Estimated by a model fitted to DFT

At the surrogate r2SCAN level, the +4 state of Zr interstitial in Y3Al5O12 (garnet) shows a migration energy of 1.73 eV.
At the ML-predicted HSE06 level, a K interstitial beside Y on the Al site in corundum (Al2O3) shows a binding energy with pair and constituents neutral of 0.48 eV.
At the surrogate HSE06 level, the first-neighbour pair formed by F substituting for Ge and Sb occupying one Si site in zinc-blende SiGe (an ordered alloy) (remark: shallow levels aren't counted) shows a transition level above valence band (+1/0) of 0.45 eV.
According to estimated HSE06, a nearest-neighbor pair of a Re_Si substitution and an Ag_Si substitution in β-Si3N4 has a complex binding energy for total charge -3 of 0.52 eV.
According to estimated HSE06, W at a Zr site beside substitutional P on the Si sublattice in zircon (ZrSiO4) has a fixed-charge binding energy (q = -3) of 0.47 eV.
According to estimated HSE06, a nearest-neighbor pair of Sc replacing a C atom and a Mg atom occupying a C site in diamond (C) (remark: shallow levels aren't counted) has a E(+2/+1) − E_VBM of 0.43 eV.
At the ML-estimated HSE06 level, the nearest-neighbour pair of an extra Cu atom between lattice sites and substitutional As on the Si site in α-quartz SiO2 [P3221] shows an energy released by the reaction As_Si(-1) + Cu_i(+1) → As_Si–Cu_i(0) of 2.2 eV.
At the ML-predicted HSE06 level, a complex of a F atom occupying an O site and substitutional Ge on the Ti sublattice in anatase TiO2 shows a stabilization energy of the pair in F_O(+1) + Ge_Ti(0) → F_O–Ge_Ti(+1) of 0.02 eV.
According to ML-estimated HSE06, the Mg_Ga-Mg_Ga pair in zinc-blende GaAs [F-43m] has a binding energy of the pair in charge state -2 of -0.32 eV.
At the estimated HSE06 level, P in interstitial configuration with charge 0 in WS2 (bulk 2H) shows a hopping barrier for long-range diffusion of 0.85 eV.
At the estimated HSE06 level, the Mo-on-Y substitution paired with an extra F atom between lattice sites at nearest-neighbour distance in bixbyite Y2O3 shows a fixed-charge binding energy for Mo_Y(+2) + F_i(-1) → Mo_Y–F_i(+1) of 0.88 eV.
According to ML-HSE06, a complex of the Be-on-B substitution and the Cl_i defect at nearest-neighbour separation in hexagonal BN has a defect-pair binding energy for Be_B(-1) + Cl_i(-1) → Be_B–Cl_i(-2) of 0.06 eV.
According to ML-r2SCAN, diffusing Re interstitials [+2] in HfO2 (monoclinic) has a kinetic barrier to long-range diffusion of 3.21 eV.
According to ML-estimated HSE06, a vacancy left by a missing Ge atom directly beside the C interstitial in germanium (remark: shallow levels aren't counted) has a ε(0/-1) above the valence band maximum of 0.32 eV.
At the ML-estimated HSE06 level, a Cl_i interstitial beside a Ga_Si substitution in 4H-SiC shows a defect-pair binding energy for Ga_Si(-1) + Cl_i(-1) → Ga_Si–Cl_i(-2) of -0.14 eV.
At the ML-predicted HSE06 level, Mg substituting for Hf next to one As atom in place of a host O atom in HfZrO4 [Pc] (an ordered alloy) (remark: shallow levels aren't counted) shows a distance of the +5/+3 level below the conduction band of 4.31 eV.
According to ML-predicted HSE06, an extra K atom between lattice sites and the O interstitial on neighbouring sites in beta-Ga2O3 (remark: shallow levels aren't counted) has a transition level below conduction band (+2/+1) of 3.19 eV.
At the surrogate HSE06 level, N on P's site next to Sc on In's site in zinc-blende InP [F-43m] shows an energy gain upon N_P(0) + Sc_In(0) → N_P–Sc_In(0) of 0.2 eV.
According to surrogate HSE06, the In_Si-H_i pair in hafnon, HfSiO4 (remark: shallow levels aren't counted) has a thermodynamic 0/-2 level above the valence band of 5.12 eV.
According to ML-estimated HSE06, the P_Si-Fe_i complex in Si-I (remark: shallow levels aren't counted) has a +1/0 ionization level above the VBM of 1.12 eV.
At the ML-HSE06 level, interstitial C adjacent to the Be_Mg substitutional defect in rock-salt MgO shows a complex binding energy, Be_Mg(0) + C_i(0) → Be_Mg–C_i(0) of 2.02 eV.
At the ML-HSE06 level, the 0 state of diffusing Mo interstitials in wurtzite ZnO shows an energy barrier for diffusion (excluding formation) of 1.38 eV.
According to ML-predicted HSE06, S-site Se with an adjacent S vacancy in the +2 charge state in ZnS [F-43m] (zinc-blende) has a kinetic barrier to long-range diffusion of 1.67 eV.
At the ML-estimated HSE06 level, tin substituting for aluminum beside barium substituting for aluminum in wurtzite AlN shows a pair binding energy at total charge 0 of 0.57 eV.
At the ML-HSE06 level, Ge migration by the interstitial mechanism in SrTiO3 [I4/mcm] (tetragonal, charge +2) shows a migration energy of 1.06 eV.
At the estimated HSE06 level, the nearest-neighbour pair of Zr substituting for In and Mo at a site normally held by Ga in CuAu-type InGaAs2 (an ordered alloy) (remark: shallow levels aren't counted) shows a ε(+2/+1) referenced to the valence band edge of 0.24 eV.
According to ML-HSE06, Be at an interstitial site adjacent to the Fe interstitial in monoclinic ZrO2 [P21/c] has a binding energy with pair and constituents neutral of 0.49 eV.
According to ML-HSE06, Sr at a Ge site paired with an O vacancy in quartz-type GeO2 has a binding energy (positive if they attract) (between neutral defects) of 4.59 eV.
According to surrogate r2SCAN, the interstitial P atom in charge state +3 in MoS2 [P63/mmc] (bulk 2H) has a hopping barrier for long-range diffusion of 1.39 eV.
At the estimated HSE06 level, Si replacing a Ga atom paired with Ta replacing a Ga atom in wurtzite GaN [P63mc] shows a E_B (neutral) of 0.12 eV.
According to ML-HSE06, the nearest-neighbour pair of Cl at an interstitial site and one Se atom in place of a host O atom in hexagonal La2O3 has a binding energy (positive if they attract) (Se_O(+6) + Cl_i(+1) → Se_O–Cl_i(+7)) of -0.15 eV.
At the ML-HSE06 level, a Mo atom occupying a Zn site paired with a V_Zn vacancy in zinc-blende ZnTe (remark: shallow levels aren't counted) shows a distance of the +1/0 level below the conduction band of 2.15 eV.